{"formula": "Cs2GeF6(111)/ZnO(0001)A heterojunction, coincidence cell 3", "xc": "ML-r²SCAN+rVV10 with HSE06 band edges", "valence band offset ΔEv (positive if lower in ZnO) [eV]": -4.28}
{"formula": "Bi3Co on amorphous SiO2", "xc": "ML-r2SCAN meta-GGA", "remark": "a learned potential made the glass", "W_sep (unrelaxed) [J m⁻²]": 0.04}
{"formula": "amorphous Al57Si22P21 oxide", "xc": "ML-r2SCAN meta-GGA", "remark": "a learned potential made the glass", "dielectric constant κ (static)": 5.65}
{"formula": "Sr2MgWO6", "sg": "P21/c", "case": "Mg migration by the interstitial mechanism, charge: 2, path: the easiest", "xc": "ML-HSE06 on a learned potential's paths", "migration barrier [eV]": 0.84}